Surrogate-model predictions

| Formula | Theory | Remark | Work of interfacial separation [J/m^2] |
|---|---|---|---|
| cubic HoTl(110) covered by tetragonal Hf₅Te₄(100) | ML-estimated r2SCAN+rVV10 | - | 1.23 |
| orthorhombic Sr₂Si(001) covered by cubic TiRe(100) | ML-estimated r2SCAN+rVV10 | this method failed a lab check: work of separation | 2.67 |
| Pm-3m YMg(100) on P4/nmm CuMnAs(001) | ML-estimated r2SCAN+rVV10 | - | 3 |
| P4/mmm NbRu(110) on Pm-3m TbHg(110) | ML-estimated r2SCAN+rVV10 | - | 3.15 |
| tetragonal PtS(101) covered by tetragonal TiAl(001) | ML-estimated r2SCAN+rVV10 | this method failed a lab check: work of separation | 3.88 |
| orthorhombic SrBi₂Ta₂O₉(100) covered by tetragonal AlGaAs₂(001) [zincblende (100)] | ML-estimated r2SCAN+rVV10 | - | 1.36 |
| rhombohedral SnSb₂Te₄(0001) covered by tetragonal CuAl₂(101) | ML-estimated r2SCAN+rVV10 | this method failed a lab check: work of separation | 0.69 |
| Pnma Cr3C2(100) on I-4 ZnAl2Se4(100) | ML-estimated r2SCAN+rVV10 | this method failed a lab check: work of separation | 1.7 |